# Approximate values from a learned model for real and hypothetical materials (not simulated directly)

Calculations on monoclinic Zr₂AlP (P2₁/m) with ML-r2SCAN meta-GGA yield a permittivity at 633 nm (ε2) of 19.1.
Calculations on monoclinic Ce₂P₃N₇ (C2/c) with ML-r2SCAN meta-GGA yield a distance to the next conduction band of its spin of 0.00 eV.
Calculations on tetragonal Mg₃NbPt₄ (P4/mmm) with ML-r2SCAN meta-GGA yield an elastic constant (C66) of 60.8 GPa.
Calculations on Bi2S3 (R-3c) with ML-r2SCAN+rVV10 shifted to the HSE06 gap yield a refractive index at 589 nm (across c) of 4.54.
With ML-r2SCAN+rVV10, we obtain for tetragonal Cs₂TeI₂Br₄ (I4/mmm) an electron density of states mass of 0.85 m_e.
Calculations on the (145̄0) face of rhombohedral La₃InO₆ (R3̄) with ML-r2SCAN meta-GGA yield a filled surface states above valence top of 0.524 eV.
Calculations on tetragonal V₂₄Si₇SnB₄ (P4̄m2) with ML-r2SCAN meta-GGA yield a mean interband ε2 from 800 to 2500 nm of 46.7.
Calculations on rhombohedral KScCr₂Ge₃Te₉ (R3̄) (at 300 K) with ML-r2SCAN+rVV10 yield a lattice thermal conductivity (c) of 0.48 W/(m K).